a (131)-oriented Mg3P4 surface (Fdd2) was studied in ML-r2SCAN meta-GGA, where its surface energy equals 0.7 J/m².